Machine-learning estimates, not calculations

Task: estimate the ML-estimated r2SCAN result for Be migration by the interstitial mechanism in SiC [F-43m] (3C, charge 0).
Answer: migration barrier 2.11 eV

Q: What does ML-estimated r2SCAN give for F_i diffusion in TiO2 [I4_1/amd] (anatase, q = +1)?
A: The migration barrier is 1.63 eV.

Task: estimate the surrogate r2SCAN result for W_i diffusion in SnO2 [P4_2/mnm] (rutile, q = +2).
Answer: migration barrier 1.42 eV

Q: What does surrogate HSE06 give for Va_O-mediated As_O diffusion in Ga2O3 [C2/m] (β-phase, q = +1)?
A: The migration barrier is 2.61 eV.

Task: estimate the ML-predicted r2SCAN result for Ta migration by the vacancy mechanism in La2O3 [P-3m1] (hexagonal, on La's site, paired with a vacancy of La, charge -3).
Answer: migration barrier 1.92 eV

Task: estimate the ML-estimated r2SCAN result for B_i diffusion in CdTe [F-43m] (zinc-blende, q = -1).
Answer: migration barrier 0.75 eV

Task: estimate the estimated r2SCAN result for Pd_i diffusion in HfO2 [Pca2_1] (polar orthorhombic, q = +2).
Answer: migration barrier 2.28 eV

Q: What does ML-predicted HSE06 give for Hf_i diffusion in ZnS [F-43m] (zinc-blende, q = 0)?
A: The migration barrier is 1.26 eV.

Q: What does ML-predicted r2SCAN give for interstitial vanadium diffusion in YOF [R-3m] (rhombohedral, q = +5)?
A: The migration barrier is 2.28 eV.

Q: What does estimated r2SCAN give for Va_Al-mediated Fe_Al diffusion in Al2O3 [R-3c] (corundum, q = -2)?
A: The migration barrier is 2.57 eV.

Task: estimate the estimated r2SCAN result for Au_i diffusion in YF3 [Pnma] (orthorhombic, q = +1).
Answer: migration barrier 1.27 eV

Task: estimate the surrogate HSE06 result for Co_i diffusion in ZnO [P6_3mc] (wurtzite, q = +1).
Answer: migration barrier 0.74 eV

Task: estimate the estimated r2SCAN result for Pt migration by the interstitial mechanism in InGaAs2 [P-4m2] (ordered zinc-blende, charge +1).
Answer: migration barrier 0.37 eV

Task: estimate the surrogate r2SCAN result for Va_Si-mediated Ga_Si diffusion in Si [Fd-3m] (diamond-cubic, q = +1).
Answer: migration barrier 1.46 eV

Task: estimate the ML-predicted HSE06 result for Mo_i diffusion in ZrO2 [P4_2/nmc] (tetragonal, q = +2).
Answer: migration barrier 2.27 eV

Q: What does ML-estimated HSE06 give for Va_B-mediated Y_B diffusion in BAs [F-43m] (zinc-blende, q = -3)?
A: The migration barrier is 4 eV.